Estimates, from a fitted model

# ML-estimated volume per atom [Å³]; ML-estimated Debye temperature [K]; ML-estimated highest Raman-active frequency [cm⁻¹]; ML-estimated point of fusion [K]
Ag2AlCNaO5, 12.35 320 1475 1114
Hf2Co0.12Cr3.88Si5, 13.69 510 455 1910
Cl15K3YbZr6, 25.9 230 349 1053
B2Gd2O8Si, 10.57 570 1214 1811
Dy2H2O17Se2W3, 12.82 300 1517 1216
KFeH2C6O6, 13.53 330 2727 722
O8SeSrV2, 13.94 340 984 1126
Ba0.84Ca0.16TiO3, 12.65 440 673 1815
AsPt, 17.02 200 222 1155
Be3H2O2F4, 9.69 510 2361 718
B4ErMo, 10.45 720 837 2575
Al4N3OP, 12.15 710 878 1977
Al3Cs2F12K, 14.91 350 673 975
Gd6SiAs2O8, 16.04 350 749 2216
FeKO4, 16.06 250 913 648
MnPPd (P-62m), 14.45 270 365 1242